Output of a DFT surrogate for known or invented materials.

crystalline Ta3VC4 on amorphous Al2O3 with 7 O/nm² between them; ML-DFT (r2SCAN) (remark: a learned potential made the glass); work per unit area to separate the interface without relaxation: 1.8 J/m^2
largely disordered Y$_3$Pt on HfO$_2$; ML-DFT (r2SCAN) (remark: a learned potential made the glass); work per unit area to separate the interface without relaxation: 4.1 J/m^2
crystalline LaAgN$_2$ on HfO$_2$; ML-DFT (r2SCAN) (remark: a learned potential made the glass); work per unit area to separate the interface without relaxation: 1.9 J/m^2
Al$_3$Pb on Al$_2$O$_3$, with 2 O/nm² at the interface; ML-DFT (r2SCAN) (remark: a learned potential made the glass); work per unit area to separate the interface without relaxation: 1.7 J/m^2
Bi$_3$Ir on ZrO$_2$; ML-DFT (r2SCAN) (remark: a learned potential made the glass); work per unit area to separate the interface without relaxation: 0.1 J/m^2
Hf on HfSiO$_4$; ML-DFT (r2SCAN) (remark: a learned potential made the glass); work per unit area to separate the interface without relaxation: 3.0 J/m^2
crystalline MoScC2 on amorphous HfO2 with 2 O/nm² between them; ML-DFT (r2SCAN) (remark: a learned potential made the glass); work per unit area to separate the interface without relaxation: 3.6 J/m^2
crystalline Hf$_3$ZrN$_4$ on HfSiO$_4$; ML-DFT (r2SCAN) (remark: a learned potential made the glass); work per unit area to separate the interface without relaxation: 0.9 J/m^2
GaRu on SiO$_2$; ML-DFT (r2SCAN) (remark: a learned potential made the glass); work per unit area to separate the interface without relaxation: 0.2 J/m^2
crystalline Hf$_3$MoN$_4$ on HfO$_2$; ML-DFT (r2SCAN) (remark: a learned potential made the glass); work per unit area to separate the interface without relaxation: 2.4 J/m^2
Ta$_3$W on HfO$_2$, with 7 O/nm² at the interface; ML-DFT (r2SCAN) (remark: a learned potential made the glass); work per unit area to separate the interface without relaxation: 3.2 J/m^2
AuHf on amorphous Al2O3 with 4.5 O/nm² between them; ML-DFT (r2SCAN) (remark: a learned potential made the glass); work per unit area to separate the interface without relaxation: 3.3 J/m^2
largely disordered W3Hf on amorphous SiO2; ML-DFT (r2SCAN) (remark: a learned potential made the glass); work per unit area to separate the interface without relaxation: 2.9 J/m^2
crystalline TcZnN$_2$ on HfSiO$_4$; ML-DFT (r2SCAN) (remark: a learned potential made the glass); work per unit area to separate the interface without relaxation: 1.2 J/m^2
NiTc on HfSiO$_4$; ML-DFT (r2SCAN) (remark: a learned potential made the glass); work per unit area to separate the interface without relaxation: 1.2 J/m^2
Fe$_3$Mo on Al$_2$O$_3$; ML-DFT (r2SCAN) (remark: a learned potential made the glass); work per unit area to separate the interface without relaxation: 2.1 J/m^2
crystalline Cd on amorphous Al2O3; ML-DFT (r2SCAN) (remark: a learned potential made the glass); work per unit area to separate the interface without relaxation: 0.4 J/m^2
crystalline Ru3Ti on amorphous Al2O3; ML-DFT (r2SCAN) (remark: a learned potential made the glass); work per unit area to separate the interface without relaxation: 2.6 J/m^2
Lu$_3$W on ZrO$_2$, with 7 O/nm² at the interface; ML-DFT (r2SCAN) (remark: a learned potential made the glass); work per unit area to separate the interface without relaxation: 4.2 J/m^2
largely disordered Ni$_3$Zr on Al$_2$O$_3$, with 4.5 O/nm² at the interface; ML-DFT (r2SCAN) (remark: a learned potential made the glass); work per unit area to separate the interface without relaxation: 3.2 J/m^2
Mg3Ti on amorphous ZrO2; ML-DFT (r2SCAN) (remark: a learned potential made the glass); work per unit area to separate the interface without relaxation: 2.2 J/m^2
largely disordered Au$_3$Cr on HfO$_2$; ML-DFT (r2SCAN) (remark: a learned potential made the glass); work per unit area to separate the interface without relaxation: 1.4 J/m^2
crystalline Mo$_3$NbN$_4$ on HfSiO$_4$, with 7 O/nm² at the interface; ML-DFT (r2SCAN) (remark: a learned potential made the glass); work per unit area to separate the interface without relaxation: 2.2 J/m^2
crystalline IrMo on amorphous HfO2; ML-DFT (r2SCAN) (remark: a learned potential made the glass); work per unit area to separate the interface without relaxation: 2.8 J/m^2